Approximate values from a learned model for real and hypothetical materials (not first-principles results):

When a NbP (101)/BaSb2O6 (10-11) Schottky contact is calculated with ML-r2SCAN+rVV10 with HSE06 band edges (remark: this method failed a lab check), the electron barrier is 0.54 eV.
When a TaB2 (0001)/MgO (100) Schottky contact, coincidence cell 2 is calculated with ML-r2SCAN+rVV10 with HSE06 band edges (remark: this method failed a lab check), the electron barrier is 3.00 eV.